FeCa₂₃Ra₈O₃₂ (Pmmm) by ML-r2SCAN -> largest site-resolved magnetic moment 3.30 Bohr magnetons